Surrogate-model predictions

{"formula": "CsCl-type HoMg(110) grown on β-Ta₂N(112̄1̄)", "xc": "ML-r2SCAN+rVV10", "work of separation [J/m²]": 3.02}
{"formula": "hexagonal NbN(101̄0) grown on γ-Ni(100)", "xc": "ML-r2SCAN+rVV10", "work of separation [J/m²]": 3.34}
{"formula": "Ga(010)/LiAlO₂(100)", "xc": "ML-r2SCAN+rVV10", "remark": "this method failed a lab check: a work of adhesion's change between two substrates", "work of separation [J/m²]": 0.35}
{"formula": "Fm-3m Rh(100) on R-3m Ca2PI(10-14)", "xc": "ML-r2SCAN+rVV10", "remark": "this method failed a lab check: work of separation", "work of separation [J/m²]": 2.07}
{"formula": "B1 HoAs(100) grown on orthorhombic Pb₂OClF(010)", "xc": "ML-r2SCAN+rVV10", "remark": "this method failed a lab check: work of separation", "work of separation [J/m²]": 0.55}
{"formula": "Os(0001)/GaPO₄(011̄2)", "xc": "ML-r2SCAN+rVV10", "remark": "this method failed a lab check: a work of adhesion's change between two substrates", "work of separation [J/m²]": 1.31}
{"formula": "P63/mmc Zn(0001) on Pnma Cs2S(101)", "xc": "ML-r2SCAN+rVV10", "remark": "this method failed a lab check: work of separation", "work of separation [J/m²]": 0.51}
{"formula": "rhombohedral BaTiF₆(112̄0) grown on cubic MnO(100)", "xc": "ML-r2SCAN+rVV10", "work of separation [J/m²]": 0.7}